Neural-network predictions (not simulated directly).

As2Co4Y (R3, No. 146) by ML-r2SCAN => bare plasma frequency ωpl 1.62 eV
AlLa2Pt6Si (Pmmn, No. 59) by ML-r2SCAN => bare plasma frequency ωpl 3.29 eV
AgAl2Ga8 (P4/mmm, No. 123) by ML-r2SCAN => bare plasma frequency ωpl 8.53 eV
Fe2Ga6MgScTi9 (P-3m1, No. 164) by ML-r2SCAN => bare plasma frequency ωpl 1.81 eV